Formula & Symmetry & System & Method & Result \\
\hline
Cd2PtTiO6 & Fm-3m & temp. 300 K & ML-r²SCAN & monoisotopic lattice thermal conductivity 5.5 W/(m K) \\
AgZn2InTe4 & Pmn21 & temperature: 300 & ML-r²SCAN & Tr(κ_L)/3 of the isotopically pure material at 300 K (BTE, r2SCAN functional) 3.24 W/(m K) \\